Machine-learning estimates, not calculations

{"compound": "HfZrO4", "space_group": "Pc", "system": "Mg on Zr's site next to P on Hf's site, an ordered alloy", "method": "ML-estimated HSE06", "pair binding energy for n-type limit, EF = Ec (positive if bound) [eV]": -0.42}
{"compound": "monoclinic HfO2", "system": "Be in an interstitial position adjacent to a Ca-for-Hf substitution", "method": "surrogate HSE06", "pair binding energy for n-type limit, EF = Ec (positive if bound) [eV]": 0}
{"compound": "3C-SiC", "space_group": "F-43m", "system": "As on Si's site next to Sn on C's site", "method": "ML-estimated HSE06", "pair binding energy for neutral pair from neutral constituents (positive if bound) [eV]": 0.18}
{"compound": "α-quartz SiO2", "space_group": "P3_221, no. 154", "system": "F in an interstitial position adjacent to a Sr-for-Si substitution", "method": "surrogate HSE06", "pair binding energy for (Sr_{Si}-F_{i})⁰ from Sr_{Si}⁰ + F_{i}⁰ (positive if bound) [eV]": 2.3}
{"compound": "m-ZrO2", "system": "Zn-for-Zr substitution adjacent to an In-for-Zr substitution", "method": "ML-predicted HSE06", "remark": "shallow levels aren't counted", "ε(2+/1+) − Ev [eV]": 0.18}
{"compound": "wurtzite GaN", "space_group": "P6_3mc, no. 186", "system": "Na-for-Ga substitution adjacent to a Fe-for-Ga substitution", "method": "estimated HSE06", "pair binding energy for n-type limit, EF = Ec (positive if bound) [eV]": -0.32}
{"compound": "sapphire (Al2O3)", "system": "Si-for-Al substitution adjacent to a P-for-Al substitution", "method": "estimated HSE06", "pair binding energy for (P_{Al}-Si_{Al})¹⁺ from P_{Al}⁰ + Si_{Al}¹⁺ (positive if bound) [eV]": 0.38}
{"compound": "InGaZnO4", "space_group": "P2/m, no. 10", "system": "H in an interstitial position adjacent to a Nb-for-Zn substitution, ordered alloy structure", "method": "surrogate HSE06", "remark": "shallow levels aren't counted", "ε(4+/3+) − Ev [eV]": 1.88}
{"compound": "wurtzite AlN", "space_group": "P6_3mc, no. 186", "system": "Hf-for-Al substitution adjacent to a Cl-for-N substitution", "method": "estimated HSE06", "pair binding energy for (Cl_{N}-Hf_{Al})¹⁺ from Cl_{N}⁰ + Hf_{Al}¹⁺ (positive if bound) [eV]": 1.27}
{"compound": "diamond cubic Si", "space_group": "Fd-3m", "system": "Ag on Si's site next to interstitial Na", "method": "ML-HSE06", "pair binding energy for (Ag_{Si}-Na_{i})²⁻ from Ag_{Si}²⁻ + Na_{i}¹⁺ + e⁻ (positive if bound) [eV]": 1.14}
{"compound": "wurtzite BeO", "space_group": "P63mc", "system": "Ge on Be's site next to O on Be's site", "method": "ML-estimated HSE06", "pair binding energy for (Ge_{Be}-O_{Be})⁰ from Ge_{Be}⁰ + O_{Be}⁰ (positive if bound) [eV]": 2.73}
{"compound": "bixbyite In2O3", "space_group": "Ia-3", "system": "Be on In's site next to interstitial Cu", "method": "ML-predicted HSE06", "pair binding energy for (Be_{In}-Cu_{i})¹⁺ from Be_{In}¹⁻ + Cu_{i}²⁺ (positive if bound) [eV]": 1.92}